Machine-learning estimates, not calculations

At the ML-estimated HSE06 level, a complex of a single Ag atom replacing Si and interstitial C at nearest-neighbour separation in silicon shows a binding energy (positive if they attract) (Ag_Si(-1) + C_i(-1) → Ag_Si–C_i(-2)) of 1.48 eV.

According to ML-predicted HSE06, the nearest-neighbour configuration of a single O atom replacing In and the Hf_Zn substitutional defect in crystalline InGaZnO4, with Ga and Zn ordered in rows has an association energy for Hf_Zn(+2) + O_In(0) → Hf_Zn–O_In(+2) of 0.6 eV.

According to ML-HSE06, the nearest-neighbour pair of substitutional Al on the Ga site and Ag on the Ga sublattice in beta-Ga2O3 has a defect-pair binding energy for Ag_Ga(-2) + Al_Ga(0) → Ag_Ga–Al_Ga(-2) of 0.06 eV.

According to surrogate HSE06, W at a site normally held by Zr and Ca occupying one Zr site on neighbouring sites in monoclinic ZrO2 [P21/c] has an equilibrium binding energy at the host's own trapped hole's level of 0.37 eV.

At the estimated HSE06 level, Fe at an Al site next to a Si atom occupying an Al site in α-Al2O3 shows a reaction energy gain for Fe_Al(-1) + Si_Al(-1) → Fe_Al–Si_Al(-2) of 0.58 eV.

At the ML-estimated HSE06 level, the Ga_P-V_P complex in zinc-blende GaP [F-43m] shows a complex binding energy, Ga_P(-1) + v_P(+1) → Ga_P–v_P(0) of 0.9 eV.

According to ML-HSE06, a complex of the H_i defect and the Cu interstitial at nearest-neighbour separation in α-quartz SiO2 has a pair binding energy for a Fermi level at mid-gap of -0.15 eV.

At the ML-HSE06 level, a complex of C at an O site and S substituting for O in polar orthorhombic HfO2 shows a binding energy of the pair in charge state 0 of 1.59 eV.

At the ML-predicted HSE06 level, Sn in place of one Si atom next to a Mn interstitial in 4H-SiC shows a charge-neutral pair binding energy of 0.04 eV.